ML estimates.

Compound & Space group & System & Method & Remark & Result \\
\hline
Sc$_6$MnNi & Amm2 & - & ML-PBEsol & - & G 27.7 GPa \\
H$_{10}$C$_{11}$N$_5$ClO$_2$ & I$\bar{4}$ & - & ML-r²SCAN+rVV10 & - & hole effective mass m$_p$* 9.1 m0 \\
monolayer ZrSe2 on NbS2 & - & - & ML-r²SCAN+rVV10 with HSE06 band edges & this method failed a lab check & Schottky barrier Φ$_n$ 1.05 eV \\
Ge/In0.4375Al0.4375Ga0.125P on GaAs(001) & - & - & ML-HSE06 + SOC & this method failed a lab check & CBO (In$_{0.4375}$Al$_{0.4375}$Ga$_{0.125}$P relative to Ge) 0.11 eV \\
Sr$_3$AlSb$_3$ & Cmce & aluminum antisite on the antimony site (Al$_\text{Sb}$) & ML-r²SCAN+rVV10 with HSE06 band edges & further charges may be stable & E(0/+) - E$_{VBM}$ 0.22 eV \\
Ag alloyed with H (T = 550 K) & - & - & ML-r2SCAN & - & grain boundary segregation free energy 0.00 eV \\
amorphous Si$_{0.72}$Sr$_{0.17}$Y$_{0.11}$O$_{0.92}$N$_{0.57}$ & - & - & ML-r2SCAN & a learned potential made the glass & predicted bandgap with tail states 3.46 eV \\
Y8Sn4Bi3SbTe12 & R3m & (11-20) surface & ML-r²SCAN+rVV10 & - & surface energy 0.75 J/m² \\
KTiOF$_3$ & Ama2 & - & ML-r²SCANh & - & static relative permittivity 10.5 \\
Zn(10$\bar{1}$0) contact to monolayer HfSe$_2$ & - & - & ML-r²SCAN+rVV10 with HSE06 band edges & this method failed a lab check & Schottky barrier Φ$_n$ 0.24 eV \\
Rh$_3$SbTe & Cmcm & - & ML-r²SCAN+rVV10 & - & incompressibility 170 GPa \\
film of tetragonal BaTiO$_3$(210) on cubic ZrO$_2$(110) & - & - & ML-r²SCAN+rVV10 & this method failed a lab check & ideal work of separation 2.09 J/m² \\